Machine-learning estimates, not calculations

Q: What does estimated HSE06 hybrid DFT give for a Fe interstitial defect complexed with Ga-site In in beta-Ga2O3?
A: The Eb (EF = Ev + Eg/2, positive = bound) is -0.04 eV.

Task: estimate the ML-predicted HSE06 hybrid DFT result for F on O's site next to interstitial N in bixbyite In2O3 (Ia-3).
Answer: Eb (EF = Ev + Eg/2, positive = bound) -0.34 eV

Q: What does ML-HSE06 hybrid DFT give for Be on Hf's site next to Li on Zr's site in HfZrO4 (Pc) (an ordered alloy)?
A: The Eb (Be_Hf²⁻ + Li_Zr¹⁻ ⇌ (Be_Hf-Li_Zr)³⁻, positive = bound) is 0.69 eV.

Q: What does ML-HSE06 hybrid DFT give for a substitutional Te atom complexed with a substitutional P atom in Ge?
A: The Eb (P_Ge¹⁺ + Te_Ge²⁺ + 2 e⁻ ⇌ (P_Ge-Te_Ge)¹⁺, positive = bound) is 0.33 eV.

Q: What does ML-HSE06 hybrid DFT give for interstitial Li next to interstitial Na in diamond cubic Si (Fd-3m)?
A: The Eb (Li_i¹⁺ + Na_i¹⁺ + 2 e⁻ ⇌ (Li_i-Na_i)⁰, positive = bound) is 0 eV.

Task: estimate the ML-HSE06 hybrid DFT result for a Mn interstitial defect complexed with O-site N in theta-Al2O3.
Answer: Eb (N_O¹⁻ + Mn_i¹⁺ ⇌ (N_O-Mn_i)⁰, positive = bound) 1.37 eV

Q: What does estimated HSE06 hybrid DFT give for Sb-site Te complexed with Ga-site B in GaSb?
A: The Eb (EF = Ev + Eg/2, positive = bound) is -0.14 eV.

Q: What does ML-predicted HSE06 hybrid DFT give for Ni on In's site next to interstitial Co in zinc-blende InP (F-43m)?
A: The Eb (neutral pair from neutral constituents, positive = bound) is 1.64 eV.

Q: What does estimated HSE06 hybrid DFT give for a vacancy on the Si sublattice complexed with Si-site Pt in 3C-SiC (F-43m)?
A: The Eb (Pt_Si¹⁻ + V_Si¹⁻ ⇌ (Pt_Si-V_Si)²⁻, positive = bound) is 0.61 eV.

Q: What does ML-HSE06 hybrid DFT give for N-site S complexed with Al-site Fe in AlN?
A: The Eb (neutral pair from neutral constituents, positive = bound) is 3.1 eV.

Q: What does surrogate HSE06 hybrid DFT give for a Mn interstitial defect complexed with Ti-site Al in rutile TiO2?
A: The Eb (Al_Ti⁰ + Mn_i⁴⁺ ⇌ (Al_Ti-Mn_i)⁴⁺, positive = bound) is 0.61 eV.

Q: What does estimated HSE06 hybrid DFT give for Ga-site Na complexed with Ga-site Li in GaN?
A: The Eb (Li_Ga¹⁻ + Na_Ga²⁻ ⇌ (Li_Ga-Na_Ga)³⁻, positive = bound) is -0.29 eV.

Q: What does estimated HSE06 hybrid DFT give for a H interstitial defect complexed with a Be interstitial defect in cubic diamond (C)?
A: The Eb (Be_i⁰ + H_i¹⁻ ⇌ (Be_i-H_i)¹⁻, positive = bound) is 1.26 eV.

Task: estimate the ML-HSE06 hybrid DFT result for interstitial Cu next to interstitial Na in wurtzite ZnO (P63mc).
Answer: Eb (n-type limit, EF = Ec, positive = bound) -0.27 eV

Q: What does estimated HSE06 hybrid DFT give for Sn-site Hf complexed with O-site F in romarchite (SnO)?
A: The Eb (neutral pair from neutral constituents, positive = bound) is 0 eV.

Task: estimate the surrogate HSE06 hybrid DFT result for Ge-site Ni complexed with Ge-site In in quartz-type GeO2.
Answer: Eb (In_Ge¹⁻ + Ni_Ge¹⁻ ⇌ (In_Ge-Ni_Ge)²⁻, positive = bound) -0.39 eV

Q: What does ML-estimated HSE06 hybrid DFT give for a K interstitial defect complexed with Ge-site B in zinc-blende Si0.5Ge0.5 (ordered alloy structure)?
A: The Eb (p-type limit, EF = Ev, positive = bound) is 0.32 eV.

Q: What does ML-HSE06 hybrid DFT give for a H interstitial defect complexed with a Cu interstitial defect in MgO?
A: The Eb (Cu_i²⁺ + H_i¹⁺ ⇌ (Cu_i-H_i)³⁺, positive = bound) is -0.65 eV.

Task: estimate the ML-HSE06 hybrid DFT result for Si on Ga's site next to interstitial vanadium (V, which isn't a vacancy) in zinc-blende GaAs (F-43m).
Answer: Eb (neutral pair from neutral constituents, positive = bound) 0.31 eV

Task: estimate the ML-estimated HSE06 hybrid DFT result for a vacancy on the Te sublattice complexed with Te-site C in CdTe.
Answer: Eb (C_Te⁰ + V_Te²⁺ ⇌ (C_Te-V_Te)²⁺, positive = bound) 0.45 eV

Q: What does ML-estimated HSE06 hybrid DFT give for interstitial Mn next to interstitial O in monoclinic HfO2 (P21/c)?
A: The Eb (EF = Ev + Eg/2, positive = bound) is 1.5 eV.

Q: What does ML-estimated HSE06 hybrid DFT give for a Fe interstitial defect complexed with a vacancy on the N sublattice in h-BN (P63/mmc)?
A: The Eb (V_N⁰ + Fe_i⁰ ⇌ (V_N-Fe_i)⁰, positive = bound) is 3.38 eV.

Q: What does surrogate HSE06 hybrid DFT give for O-site F complexed with Zr-site B in monoclinic ZrO2 (P21/c)?
A: The Eb (neutral pair from neutral constituents, positive = bound) is 4.81 eV.

Q: What does ML-estimated HSE06 hybrid DFT give for As-site Te complexed with B-site Ge in zinc-blende BAs?
A: The Eb (Ge_B¹⁺ + Te_As¹⁺ ⇌ (Ge_B-Te_As)²⁺, positive = bound) is -0.81 eV.